calcium gold antimonide (Ca5Au2Sb) (I4/mcm), (102) face by ML-r²SCAN → work function 2.89 eV
hafnium rhodium selenide (Hf6RhSe2) (P2_1/m), (10-1) face by ML-r2SCAN+rVV10 → work function 3.80 eV
CoPtGa2 intermetallic (P4/mmm), (100) face by ML-r²SCAN → work function 4.53 eV
CaPtBi (P21/c), (001) surface by ML-r²SCAN → work function 3.68 eV
TiC4Rh3 (Pmmm), (102) face by ML-r²SCAN → work function 4.52 eV
IrAu (R-3m), (01-12) surface by ML-r2SCAN+rVV10 → work function 5.43 eV
CeCu2Sn2 intermetallic (I4/mmm), (101) face by ML-r²SCAN → work function 3.14 eV
Fe4NiPd intermetallic (P-62m), (10-11) face by ML-r²SCAN → work function 4.20 eV